Bi4Ti3O12 (P21/c)
functional: ML-DFT-r2SCAN
bulk modulus: 86 GPa

Ga2Mg2SeS4 (Pm, #6), neutral magnesium monovacancy (VMg), Mg-rich
functional: ML-DFT-r2SCAN
formation energy: 4.88 eV

K2SrBi3O9 (P-3m1), (11-20) surface
functional: ML-DFT-r2SCAN
work function: 5.88 eV

Zn2GeF8 (C2/m)
functional: ML-DFT-HSE06
estimated band gap: 6.39 eV

NaI (100) [Fm-3m]/MgAl2C2 (0001) [P-3m1] interface
functional: ML-r2SCAN+rVV10 with HSE06 band edges
valence offset (film less substrate): -2.07 eV

GaFeBeO4 (Pnnm, #58)
functional: ML-DFT-r2SCAN
estimated band gap: 1.46 eV

CrCa6PoSbTe6 (P21, #4)
functional: ML-DFT-r2SCAN
electronic permittivity: 8.1

double perovskite TaLaCa2O6(1 0 -1)
functional: ML-RPBE
adsorption energy of C by RPBE: 4.42 eV

Lu6TeO12 (R-3, #148)
functional: ML-DFT-r2SCAN
mean lattice thermal conductivity with one isotope of each element at 300 K by the Boltzmann equation in r2SCAN: 5.9 W/(m K)

Ga2O3 (R-3c), O vacancy
functional: ML-DFT-HSE06
remark: further charges may be stable
transition level above valence band (+1/0): 3.34 eV

amorphous Ti37Ba27Al21La15 oxide
functional: ML-r2SCAN+rVV10
remark: a learned potential made the glass
formation energy: -3.39 eV/atom

SrSb2O6 (P-31m, #162)
functional: ML-DFT-r2SCAN
mean lattice thermal conductivity with one isotope of each element at 300 K by the Boltzmann equation in r2SCAN: 10.7 W/(m K)

Ag2InAlTe2Se2 (C2), temperature: 300
functional: ML-DFT-r2SCAN
mean lattice thermal conductivity with one isotope of each element at 300 K by the Boltzmann equation in r2SCAN: 0.68 W/(m K)

amorphous B0.93Ba0.07O0.81N0.436
functional: ML-r2SCAN+rVV10
remark: a learned potential made the glass
density: 2.40 g/cm³

Cu3Au (111)/YPO4 (100) (zircon structure)
functional: ML-r2SCAN+rVV10 with HSE06 band edges
electron barrier: 3.78 eV

SrSnO3/NaTaO3 heterostructure, pseudomorphic on YInO3(001)
functional: an ML model of a dielectric-dependent hybrid + SOC
remark: this method failed a lab check
electron barrier from the first layer into the second: 0.18 eV